Estimates, from a fitted model

ML-estimated bandgap of MoNi2O5 is 2.58 eV at RT.
The ML-estimated bandgap exhibited by YbBa2Bi2 (P-3m1) is 0.06 electron-volts.